Estimates, from a fitted model

Update: calcium erbium silicide (Ca0.1Er0.9Si1.67) (P6/mmm) ML-estimated compression modulus is 76 GPa.

Update: gadolinium cesium telluride (GdCsTe2) ML-estimated compression modulus is 23.6 GPa.

Update: ytterbium osmium oxide (Yb3OsO7) (Cmcm) ML-estimated compression modulus is 170 GPa.

Update: PBrO ML-estimated compression modulus is 9.4 GPa.

Update: GeO3 ML-estimated compression modulus is 36.5 GPa.

Update: hafnium aluminum boride (Hf2AlB) ML-estimated compression modulus is 137 GPa.